Predictions of a model fitted to DFT for materials that may not exist (not calculations):

Q: What does ML-r2SCAN, from the Fermi surface give for the Zn-W compound ZnW3 (Pm-3m)?
A: The mean plasma frequency is 4.74 eV.

Q: What does ML-r²SCAN give for the neutral V_Mn defect in W-Mn-Cu compound WMn4Cu27 (R3m) (Mn-rich)?
A: The formation energy is 1.13 eV.

Task: estimate the ML-r²SCAN result for Pr2MnTiO6 (praseodymium manganese titanium oxide) (P21/c).
Answer: bulk modulus 163 GPa

Task: estimate the ML-HSE06, on the structure from r2SCAN+U result for RbKRuO4 (rubidium potassium ruthenium oxide) (P21/m).
Answer: electronic permittivity 2.72

Task: estimate the ML-r²SCAN result for BaAgAu2Sn (I-4m2).
Answer: bulk modulus 65 GPa

Q: What does ML-r2SCAN+rVV10 with HSE06 band edges give for L12 ScRh3(111) on a rhombohedral Ga2O3(01-12) substrate (remark: this method failed a lab check)?
A: The electron barrier is 1.03 eV.

Task: estimate the ML-HSE06 with spin–orbit coupling result for GaSb/In0.875Ga0.125As0.3125P0.6875 on InAs(001) (remark: this method failed a lab check).
Answer: hole barrier from the first layer into the second 0.70 eV

Q: What does ML-r²SCAN give for a (1-10)-oriented surface of YAl7Te16O44 (P1)?
A: The ionization energy is 6.10 eV.

Task: estimate the ML-HSE result for the Ta_i defect in Li3TaO4 (lithium tantalum oxide) (I-43m) (remark: further charges may be stable).
Answer: transition level above valence band (0/-1) 5.07 eV

Task: estimate the ML-HSE06 with spin–orbit coupling result for the GaAs1−xSbx (x = 0.375)–InAs1−xPx (x = 0.625) heterointerface grown on InP(001) (remark: this method failed a lab check).
Answer: hole barrier from the first layer into the second 0.54 eV

Task: estimate the ML-r²SCAN result for Co7ZnB4 (cobalt zinc boride) (Amm2).
Answer: estimated band gap 0.00 eV

Q: What does ML-r2SCAN+rVV10 with HSE06 band edges give for orthorhombic Fe3Al2Si4(010) on a monoclinic BiO2(11-1) substrate (remark: this method failed a lab check)?
A: The electron barrier is 0.22 eV.

Task: estimate the ML-r2SCAN+rVV10 with HSE06 band edges result for wurtz-stannite Cu2HgSiSe4(010) on top of tetragonal Si3Ge(210) [diamond structure (310)].
Answer: valence offset (film less substrate) -0.56 eV

Task: estimate the ML-HSE result for In2Zr2NbS6 (indium zirconium niobium sulfide) (C2/m).
Answer: estimated band gap 0.00 eV

Q: What does ML-r²SCAN give for the Nb-V-Zn compound Nb2V3Zn (R-3m)?
A: The bulk modulus is 179 GPa.

Q: What does ML-r2SCAN+rVV10 give for a (201)-oriented surface of Hf2NbGe2 (hafnium niobium germanide) (P4/mbm)?
A: The surface energy is 2.27 J/m2.

Q: What does ML-HSE give for Ga–Ge–Si–Te glass (5 at.% Ga, 16 at.% Ge, 18 at.% Si and 61 at.% Te) (remark: a learned potential made the glass)?
A: The estimated gap without tail states is 1.52 eV.

Q: What does ML-r²SCAN give for the (0001) surface of Mg3N2 (P-3m1)?
A: The surface energy is 0.87 J/m2.

Q: What does ML-RPBE give for a (001)-oriented surface of SrIrSi2 (strontium iridium silicide) (Immm)?
A: The adsorption energy of CH3 by RPBE is 0.53 eV.

Q: What does ML-r²SCAN give for PtTe2/AlSb(001)?
A: The interface energy is 0.37 J/m².

Task: estimate the ML-r2SCAN+rVV10 with HSE06 band edges result for Os(0001) on LiF(110) (rock salt structure).
Answer: electron barrier 6.29 eV

Task: estimate the ML-r2SCAN, quasi-harmonic to first order result for the Hf-Ni compound HfNi15 (P4/mmm).
Answer: mean linear thermal expansion at 300 K by r2SCAN 11.3 10⁻⁶/K

Task: estimate the ML-HSE result for Na2LiLaBr6 (sodium lithium lanthanum bromide) (R3).
Answer: estimated band gap 5.62 eV

Task: estimate the ML-r2SCANh result for In2Cu2SnHgTeSe6 (P4bm).
Answer: estimated band gap 0.80 eV

Q: What does ML-HSE give for the Li_N defect in Li6Zr2Ti4V3N15 (C2) (remark: further charges may be stable)?
A: The transition level above valence band (+1/0) is 1.54 eV.

Q: What does ML-HSE give for Sb on Se's site in GaSe (P-6m2) (remark: further charges may be stable)?
A: The transition level above valence band (0/-1) is 0.18 eV.

Task: estimate the ML-r2SCAN+rVV10 result for a (100)-oriented surface of AlGa7SbP7 (P21).
Answer: surface energy 0.89 J/m2

Q: What does ML-r²SCAN give for LaScNi2Si2 (lanthanum scandium nickel silicide) (P-3m1)?
A: The estimated band gap is 0.00 eV.

Task: estimate the ML-r2SCAN+rVV10 with HSE06 band edges result for orthorhombic Ni2Ge(101) on a cubic C(111) substrate (remark: this method failed a lab check).
Answer: electron barrier 4.38 eV

Task: estimate the ML-r²SCAN result for a (001)-oriented surface of Cu4ZrSe4 (copper zirconium selenide) (I-42m).
Answer: ionization energy 5.45 eV

Q: What does ML-r²SCAN give for a (221)-oriented surface of Mg-Sr compound Mg3Sr (Pm-3m)?
A: The surface energy is 0.60 J/m2.

Task: estimate the ML-r2SCAN+rVV10 with HSE06 band edges result for monolayer WSi2N4 on Ta2Se (remark: this method failed a lab check).
Answer: electron barrier 0.84 eV